Every entry in this file is a machine-learned estimate of what the listed functional would return, not a calculated or measured result. Some random noise has been added.

Estimated relaxed separation work for NiGe(011) (MnP structure) covered first with 8.4 atoms/nm² of S and then with Fe(110) (remark: not checked against measurements) (ML-r2SCAN): 0.8 J/m².
The short answer is that the ML-HSE06 pair binding energy (energy of the isolated neutral defects minus that of the neutral pair) for a complex of the P vacancy and one Pd atom in an interstitial position at nearest-neighbour separation in GaP (F-43m) is 3.50 eV.
In ML-r2SCAN, the relaxed separation work associated with a film of Cd(0001) on rock salt-type CaO(110) with 4.4e14 Cl atoms per square centimetre at the interface (remark: not checked against measurements) is 1.4 J/m².
The ML-HSE06 functional places the pair binding strength (energy by which the neutral pair lies below its separate neutral constituents) for the nearest-neighbour configuration of the Br_O substitutional defect and the Ca-on-La substitution in La2O3 (P-3m1) at 4.26 eV.
For reference, the ML-r2SCAN impurity-modified work of separation for the Fe(110)/Pt-ended delafossite-type PtCoO2(0001) stack with 1.0e15 Cl atoms per square centimetre between the layers (remark: not checked against measurements) is 1.1 J/m².
Based on ML-HSE06, the pairing energy (isolated neutral defects minus neutral pair, positive if bound) for Hf on the La sublattice and the Mg_La substitutional defect side by side in rhombohedral LaAlO3 is estimated at 4.2 eV.
For an interstitial Zn atom at the plane of contact between NbH2 and Si(110) (remark: an idealized interface), the ML-r2SCAN interface segregation energy (referenced to the dopant inside the semiconductor, negative if the best interface site attracts it) is -1.75 eV.
ML-HSE06 | Re on the Si sublattice adjacent to one Ti atom in an interstitial position in Si (Fd-3m) | binding energy (separated minus paired, all defects neutral) | about 1.8 eV
We consider the nearest-neighbour pair of P on the S sublattice and the V_S defect in zinc-blende ZnS (remark: all defects neutral), for which the ML-HSE06 defect-pair binding energy is 2.67 eV.
The ML-HSE06 functional places the neutral complex binding energy for Pt on the Ca sublattice immediately neighbouring the O_i defect in CaF2 at 6.3 eV.
Note on Al at an interstitial site at the interface of SiGe(001) with an overlayer of Sr5Ge3 (remark: an idealized interface): solute segregation energy (energy with the dopant at its preferred interface site less that with it in the semiconductor) with ML-r2SCAN is -2.0 eV.
In the case of Fe occupying one Ge site in the first coordination shell of an extra F atom between lattice sites in SiGe, ordered as zinc blende (the real alloy is random), the neutral-state binding energy from ML-HSE06 is about 0.77 eV.
